Approximate values: calculated results with some random noise added.

The approximate r2SCAN value of the binding energy E_b (Ga_{Al}[0] + Ti_{Al}[+] -> (Ga_{Al}–Ti_{Al})[+], energy cost of separating the pair) for a defect pair of Ga incorporated on the Al sublattice and Ti incorporated on the Al sublattice (Ga_{Al}–Ti_{Al}) in aluminum nitride is 0.4 eV.
For a defect pair of Al incorporated on the Zr sublattice and Mg incorporated on the Hf sublattice (Al_{Zr}–Mg_{Hf}) in ordered Hf₀.₅Zr₀.₅O₂ (Pc, no. 7, ordered alloy) (remark: the host may rearrange around Al_Zr–Mg_Hf(-1); Al_Zr–Mg_Hf can rearrange into a lower defect), the ε(-/3-) − E_v expected from approximate r2SCAN is 0.6 eV.
Going by approximate HSE06, the highest solute-jump saddle-point energy E_sp for vacancy-assisted diffusion of substitutional Se on Te sites in zinc telluride (charge state 0) should be 2.06 eV.
When a defect pair of Ge incorporated on the Si sublattice and an interstitial H atom (Ge_{Si}–Hᵢ) in low quartz (silica) is treated with approximate HSE06, the E_c − ε(+/-) is about 3.45 eV.
